Formula & Space group & System & Functional & Surface energy [J/m²] \\
\hline
Ta4Co5 & I4/mmm & (213) surface & ML-r2SCAN & 2.86 \\
YAlTe3 & R3c & (02-21) surface & ML-r2SCAN+rVV10 & 0.49 \\
CaScIn$_{3}$Au$_{11}$ & I4/mmm & (110) surface & ML-r2SCAN & 0.76 \\
Ir$_{2}$SiO$_{7}$ & P2$_{1}$ & (001) surface & ML-r2SCAN & 1.24 \\